Rough figures, taken from calculations and perturbed at random

alpha-Al2O3 [R-3c], nearest-neighbour pair of a single N atom replacing O and substitutional Ga on the Al site / approximate HSE06 / +2/+1 thermodynamic level (from VBM): 1 eV